Am4 C1 O5 (001) surface (space group C2/m, no. 12) by ML-r2SCAN meta-GGA => E_surf 0.8 J/m²
Al2 Au1 (space group P6̄2m, no. 189) by ML-r2SCAN meta-GGA => unscreened plasma frequency 6.2 eV
K1 O8 Pr1 S2 (space group Fm3̄m, no. 225) by ML-r2SCAN meta-GGA (remark: 4f levels left out) => estimated VBM–CBM gap 6.0 eV
As₂₁Ge₁₉Te₆₀ glass by ML-r2SCAN meta-GGA (remark: a learned potential made the glass) => ε_s 23
Ge1 N2 O4 Sn1 Ti4 (space group Cmcm, no. 63) by ML-r2SCAN meta-GGA => estimated VBM–CBM gap 0.0 eV
NaNd2FeO6 (space group P21/c) by ML-r2SCAN+U (remark: 4f levels left out) => estimated VBM–CBM gap 1.7 eV
Br1 Cl1 Li2 (110) surface (space group P4/mmm, no. 123) by ML-r2SCAN meta-GGA => E_surf 0.2 J/m²
Cu1 F6 Pt1 (space group R3̄, no. 148) by ML-r2SCAN meta-GGA => ε(0) 6.0
Sn3 Y4 (space group I4̄3d, no. 220) by ML-DFT-LDA => bulk modulus K 69 GPa
K3 O8 P2 Y1 (space group P2₁/m, no. 11) by ML-r2SCAN meta-GGA => rigidity modulus 32 GPa
Sb₂₄In₁₂Te₆₄ glass by ML-r2SCAN+rVV10 (remark: a learned potential made the glass) => density (d) 5.8 g/cm³
O15 Pb5 Th2 Ti3 (space group Pmm2, no. 25), Ti vacancy by ML-HSE06 hybrid DFT (remark: further charges may be stable) => (1+/0) CTL above the VBM 0.3 eV